monolayer Bi2Se3 on IrO2(110) by ML-r2SCAN+rVV10 with HSE06 band edges (remark: this method failed a lab check) -> electron barrier -0.23 eV
monolayer WSi2N4 on Cu(111) by ML-r2SCAN+rVV10 with HSE06 band edges (remark: this method failed a lab check) -> electron barrier 1.23 eV
W(110)/MoS2 monolayer contact by ML-r2SCAN+rVV10 with HSE06 band edges (remark: this method failed a lab check) -> electron barrier 0.79 eV
TaSe2/InSe monolayer contact by ML-r2SCAN+rVV10 with HSE06 band edges (remark: this method failed a lab check) -> electron barrier 1.41 eV
Pt(100)/SnSe2 monolayer contact by ML-r2SCAN+rVV10 with HSE06 band edges (remark: this method failed a lab check) -> electron barrier 0.16 eV
TiS2/SnS2 monolayer contact by ML-r2SCAN+rVV10 with HSE06 band edges (remark: this method failed a lab check) -> electron barrier 0.89 eV
Fe(110)/Bi2Se3 monolayer contact by ML-r2SCAN+rVV10 with HSE06 band edges (remark: this method failed a lab check) -> electron barrier -0.59 eV
monolayer SnSe on TiSe2 by ML-r2SCAN+rVV10 with HSE06 band edges (remark: this method failed a lab check) -> electron barrier 1.54 eV
monolayer PdS2 on As(01-12) by ML-r2SCAN+rVV10 with HSE06 band edges (remark: this method failed a lab check) -> electron barrier 0.58 eV
monolayer Bi2Te3 on WSi2(110) by ML-r2SCAN+rVV10 with HSE06 band edges (remark: this method failed a lab check) -> electron barrier -0.69 eV
Co(0001)/PtS2 monolayer contact by ML-r2SCAN+rVV10 with HSE06 band edges (remark: this method failed a lab check) -> electron barrier 1.18 eV
monolayer ZrSe2 on PtTe by ML-r2SCAN+rVV10 with HSE06 band edges (remark: this method failed a lab check) -> electron barrier 0.24 eV